Estimates, from a fitted model

ML-estimated band gap [eV]:
BiSbS4 (I41/acd, no. 142): 1.32
BaNa6Cu2Sn3S11: 1.99
Cs2GeH6 (Fm-3m, no. 225): 3.32
Ba2SbI3O2: 3.02
RbAl5Se8: 3.21
Ba2Co(SeO3)3: 3.41
Tl2CrSbTe4: 0.21
Cu1.85Sn0.2V0.9SiS4.1: 1.59